Estimates, from a fitted model

Columns: ML-estimated band gap [electron volts]; ML-estimated thermal conductivity k [W m⁻¹ K⁻¹]
BiRuO = 0.42, 4.25
NaMgVO4 [Cmcm] = 3.50, 3.78
MnMo2Pb5O11 = 2.55, 1.11
ErZnEuS3 = 2.03, 1.51
Rb4BaBr6 [R-3c] = 6.29, 0.71
Ni0.5Mg0.5O = 4.09, 21.8
K1.94Rb0.06Pb3C3O9F2 = 4.35, 0.87
In4(SeS)3 = 1.85, 1.40
Cs2BaV2S11 = 1.67, 0.73
Cs3Sb2Br5.3I3.7 = 2.24, 0.291
CsKS3 = 2.39, 0.90
Ge3P3Ir = 1.30, 10.4
CdTi4Pd3S12 = 0.49, 1.81
KSrBi = 0.37, 1.31
Na3CeZn3P4 = 1.01, 2.07
Li5BiS3Br2 [Pnnm] = 2.19, 0.75
CrCl2.7Br0.3 = 2.07, 1.89
Sc1.94Ti0.06O3 = 4.90, 10.4
BaH6C2O7 [P-1] = 4.93, 1.33
K4SnSe4 = 2.27, 0.82
V2Pb4Te6O21 = 3.05, 0.92
Ho6Mn2O13 = 1.98, 1.86
CsTb9(Cd2S9)2 = 2.38, 1.80
Dy2W4O11 = 0.85, 4.05